Machine-learning estimates for real and hypothetical materials:

| Crystal | Space group | Functional | Remark | Result |
|---|---|---|---|---|
| Ra3Bi4O12 | Cmmm | ML-r²SCAN | - | plasma frequency 2.80 eV |
| Ge(100) covered by ScGa2 | - | ML-r²SCAN | - | interface energy 0.48 J/m² |
| Pd in Ti at 750 K | - | ML-r²SCAN | - | free energy of segregation to grain boundaries -0.32 eV |
| glassy Hf0.71Ti0.2La0.09Ox | - | ML-r²SCAN | a learned potential made the glass | static dielectric constant 21.3 |
| IrZnGe2 | Cmcm | ML-r²SCAN | - | bulk modulus 138 GPa |
| Sc3SiHf | Pm-3m | ML-PBEsol + SOC | - | resistivity at 300 K 86 μΩ cm |
| Ru3Nb/Al2O3 | - | ML-r²SCAN | a learned potential made the glass; this method failed a lab check | effective work function 4.32 eV |
| SnAs2O4 | C2/c | ML-r2SCAN and r2SCAN+rVV10 | - | static dielectric constant 10.9 |